Machine-learning estimates, not calculations

Nb substituting for Ga next to O occupying one N site in wurtzite GaN was studied in ML-HSE06, where its neutral complex dissociation energy equals 0.29 eV.